ML-r2SCAN with HSE06 band edges predicts that Li at the Mg position (Li$_{\mathrm{Mg}}$) in cubic magnesium selenide in #225 (growth conditions most conducive to defect formation) (remark: further charges may be stable) has a defect formation energy at mid-gap of -0.27 eV.

an ML model of the study of a defect (r2SCAN, against HSE06's band edges) gives Mg at the B position (Mg$_{\mathrm{B}}$) in rhombohedral B$_4$BeN$_4$O in #160 (remark: further charges may be stable) a defect formation energy at mid-gap under the most favorable growth conditions of 1.91 eV.

ML-r2SCAN with HSE06 band edges gives Bi at the Se position (Bi$_{\mathrm{Se}}$) in hexagonal zinc selenide in #186 (growth conditions most conducive to defect formation) (remark: further charges may be stable) a defect formation energy at mid-gap of 1.61 eV.

ML-r2SCAN with HSE06 band edges predicts that a vacancy on the Be sublattice (V$_{\mathrm{Be}}$) in monoclinic beryllium fluoride in #12 (growth conditions most conducive to defect formation) (remark: further charges may be stable) has a defect formation energy at mid-gap of 0.46 eV.

ML-r2SCAN with HSE06 band edges gives a vacancy on the S sublattice (V$_{\mathrm{S}}$) in tetragonal Cu$_2$GaInS$_4$ in #121 (growth conditions most conducive to defect formation) (remark: further charges may be stable) a defect formation energy at mid-gap of 1.38 eV.

ML-r2SCAN with HSE06 band edges predicts that a vacancy on the O sublattice (V$_{\mathrm{O}}$) in monoclinic Cs$_5$InMo$_4$O$_{16}$ in #15 (growth conditions most conducive to defect formation) (remark: further charges may be stable) has a defect formation energy at mid-gap of 0.51 eV.

ML-r2SCAN with HSE06 band edges gives a La-on-Al antisite (La$_{\mathrm{Al}}$) in monoclinic Al$_2$La$_4$O$_9$ in #14 (growth conditions most conducive to defect formation) (remark: further charges may be stable) a defect formation energy at mid-gap of 1.90 eV.

an ML model of the study of a defect (r2SCAN, against HSE06's band edges, with one trapped carrier's self-interaction removed) predicts that interstitial P in Lu8Zn3CdS4O12 in P-1 (remark: further charges may be stable) has a defect formation energy at mid-gap under the most favorable growth conditions of 3.86 eV.

ML-r2SCAN with HSE06 band edges gives Ca vacancy in SrCa4O5 in I4/m (in the growth that favours it most) (remark: further charges may be stable) a defect formation energy at mid-gap of 0.29 eV.

ML-r2SCAN with HSE06 band edges predicts that As at the P position (As$_{\mathrm{P}}$) in orthorhombic CsP$_2$ in #33 (growth conditions most conducive to defect formation) (remark: further charges may be stable) has a defect formation energy at mid-gap of -0.02 eV.

ML-r2SCAN with HSE06 band edges gives Al at the Te position (Al$_{\mathrm{Te}}$) in cubic AsCrTe in #198 (growth conditions most conducive to defect formation) (remark: further charges may be stable) a defect formation energy at mid-gap of 1.76 eV.

an ML model of the study of a defect (r2SCAN+rVV10, against HSE06's band edges) gives a H interstitial (H$_{\mathrm{i}}$) in orthorhombic I$_5$Nd$_3$Se$_2$ in #62 (remark: further charges may be stable) a defect formation energy at mid-gap under the most favorable growth conditions of 1.76 eV.

an ML model of the study of a defect (r2SCAN, against HSE06's band edges) predicts that Cl at the S position (Cl$_{\mathrm{S}}$) in tetragonal Al$_2$Ba$_2$PdS$_{12}$Sn$_3$ in #140 (remark: further charges may be stable) has a defect formation energy at mid-gap under the most favorable growth conditions of 0.81 eV.

an ML model of the study of a defect (r2SCAN, against HSE06's band edges) gives Ti on Ga's site in GaAlSb2 in R3m (remark: further charges may be stable) a defect formation energy at mid-gap under the most favorable growth conditions of 1.84 eV.

an ML model of the study of a defect (r2SCAN, against HSE06's band edges) predicts that Zr on Al's site in Al7BN8 in Cm (remark: further charges may be stable) has a defect formation energy at mid-gap under the most favorable growth conditions of 1.13 eV.

ML-r2SCAN+rVV10 with HSE06 band edges gives F on Se's site in SiSeS in P21/c (in the growth that favours it most) (remark: further charges may be stable) a defect formation energy at mid-gap of 1.76 eV.